Machine-learning estimates for known or invented materials (not first-principles results).

With ML-r2SCAN+rVV10, we obtain for a-Hf0.59Al0.23Si0.18O1.466N0.279 (remark: a learned potential made the glass) a formation energy E_f of -3.13 eV/atom.

Calculations on amorphous Co38Fe43Hf11B8 with ML-r²SCAN (remark: a learned potential made the glass) yield a formation energy E_f of 0.00 eV/atom.